| crystal | space group | system | method | barrier height for migration [eV] |
|---|---|---|---|---|
| B4AsP3 | P-43m, No. 215 | B hopping between interstitial positions, ion charge: 3, path: the easiest | ML-r2SCAN on a learned potential's paths | 0.76 |
| K4V14O23 | Cmmm | O migration by the vacancy mechanism, path: the easiest | ML-r2SCAN on a learned potential's paths | 0.99 |
| AgCd2GaTe4 | Pmn21, No. 31 | Ag vacancy hopping, ion charge: 1, path: the easiest | ML-r2SCAN on a learned potential's paths | 1.00 |
| CdCaS2 | P21/c | S migration by the interstitial mechanism, path: the easiest | ML-HSE06 on a learned potential's paths | 0.69 |